Learned estimates of DFT results for materials that may not exist (not simulated directly):

Compound	Theory	Remark	W_sep [J m⁻²]
calcium oxide (100) (Fm3̄m) covered by boron phosphide (110) (F4̄3m)	ML-r2SCAN+rVV10	this method failed a lab check	0.4
barium stannate (100) (Pm3̄m) covered by Nb₄O₅(101) (P4₂/nmc)	ML-r2SCAN+rVV10	this method failed a lab check	2.8
gallium phosphide (110) (F4̄3m) covered by osmium(0001) (P6₃/mmc)	ML-r2SCAN+rVV10	this method failed a lab check	3.0
germanium telluride (112̄0) (R3m) covered by RbHoS₂(101̄4) (R3̄m)	ML-r2SCAN+rVV10	this method failed a lab check	0.5
bismuth indate (010) (Pna2₁) covered by vanadium nitride (100) (Fm3̄m)	ML-r2SCAN+rVV10	this method failed a lab check	1.4
calcium cyanamide (011̄2) (R3̄m) covered by nickel monosilicide (001) (Pnma)	ML-r2SCAN+rVV10	this method failed a lab check	1.0
Pbca ZnAs(010) on Pnma GdScO3(001)	ML-r2SCAN+rVV10	this method failed a lab check	1.2
aluminum fluoride (011̄2) (R3̄c) covered by thulium oxysulfide (0001) (P3̄m1)	ML-r2SCAN+rVV10	this method failed a lab check	0.9
Sr₃SiO(010) (Pnma) covered by cobalt(0001) (P6₃/mmc)	ML-r2SCAN+rVV10	this method failed a lab check	1.6
tin dioxide (110) (P4₂/mnm) covered by palladium(100) (Fm3̄m)	ML-r2SCAN+rVV10	this method failed a lab check	1.7
P3121 BiPO4(10-10) on C2/c BiVO4(11-1)	ML-r2SCAN+rVV10	this method failed a lab check	0.6
cadmium telluride (110) (F4̄3m) covered by dysprosium dihydride (111) (Fm3̄m)	ML-r2SCAN+rVV10	this method failed a lab check	0.9